Values estimated by a neural network for possibly hypothetical materials

When the S1 Se1 Th1 (11-20) surface (space group R3m) is calculated with ML-r2SCAN+rVV10, the valence band maximum below the vacuum level is 5.4 eV. When the (411) surface of TlS (space group I4/mcm) is calculated with ML-r2SCAN+rVV10, the valence band maximum below the vacuum level is 5.0 eV. We ran ML-DFT-r2SCAN on the Ba1 O3 Pb1 (1 3 0) surface (space group Cmcm) and found that its valence band maximum below the vacuum level is 4.6 eV. We ran ML-DFT-r2SCAN on the pyrite-type ZnS2 (1 0 0) surface and found that its valence band maximum below the vacuum level is 5.4 eV. We ran ML-DFT-r2SCAN on the Hg1 Na2 O2 (10-11) surface (space group R-3m) and found that its valence band maximum below the vacuum level is 4.1 eV. We ran ML-DFT-r2SCAN on the Hf1 N12 Si8 (1 0 -1) surface (space group P21/m) and found that its valence band maximum below the vacuum level is 5.4 eV. We ran ML-r2SCAN+D4 on the Ga2 Mg3 Se3 Te5 (1 1 0) surface (space group I4/m) and found that its valence band maximum below the vacuum level is 5.4 eV. We ran ML-DFT-r2SCAN on the Ag6 Ba1 Be3 Se7 (0001) surface (space group R3m) and found that its valence band maximum below the vacuum level is 4.8 eV.